Surrogate-model predictions

4H-SiC, F on C's site next to interstitial Mn
functional: surrogate HSE06
binding energy (attraction positive) for F_C(-1) + Mn_i(0) → F_C–Mn_i(-1): 2.6 eV

polar orthorhombic HfO2 (Pca21), first-neighbour pair formed by La occupying one Hf site and the In-on-Hf substitution
functional: ML-predicted HSE06
pair binding energy for a Fermi level at the host's own trapped hole's level: 0.67 eV